Values estimated by a neural network (not first-principles results):

[ML-HSE06 + SOC] Zn0.875Mg0.125Se0.25Te0.75/In0.5Al0.5As on InP(001) (remark: this method failed a lab check): hole barrier from the first layer into the second = 0.11 eV
[ML-r2SCAN with HSE06 band edges] Cu3VSe4 (P-43m), F on Se's site (remark: further charges may be stable): transition level above valence band (+1/0) = 0.50 eV
[ML-HSE06 + SOC] Al0.8125Ga0.1875As0.125P0.875/Al0.0625Ga0.9375As0.875P0.125 on GaP(001) (remark: this method failed a lab check): hole barrier from the first layer into the second = -0.98 eV
[ML-HSE06 + SOC] In0.125Ga0.875As/Hg0.4375Cd0.25Mg0.3125S0.875Se0.125 on InP(001) (remark: this method failed a lab check): hole barrier from the first layer into the second = 1.20 eV
[ML-HSE] AgCuAlSiTe4 (I-4, tetragonal), point defect V_{Ag} (remark: further charges may be stable): transition level above valence band (0/-1) = 0.07 eV
[ML-r²SCAN] a-SiO2/a-HfO2 interface with HoO_x interlayer (remark: a learned potential made the glass; this method failed a lab check; the HfO2 is largely crystalline): threshold shift = -0.340 V
[ML-r2SCAN+rVV10 with HSE06 band edges] tetragonal Sr4P2O(001)/pyrochlore Lu2Sn2O7(110) junction: valence offset (film less substrate) = 3.04 eV
[ML-r²SCAN] YZn12/F-terminated diamond(001): interface energy = -2.85 J/m²
[ML-r²SCAN] ScZr3Ir2 (Pmc21, orthorhombic): formation energy = -0.79 eV/atom
[ML-r2SCAN with HSE06 band edges] ScRh3/Si(001), with segregated Y (remark: this method failed a lab check): electron barrier = 0.45 eV
[an ML model of a learned potential] amorphous Ge52Si12Se25Sb11: density = 4.66 g/cm³
[ML-r2SCAN+rVV10] amorphous C36N37Si19H8 at 2.887 g/cm³ (remark: a learned potential made the glass): Young's modulus = 282 GPa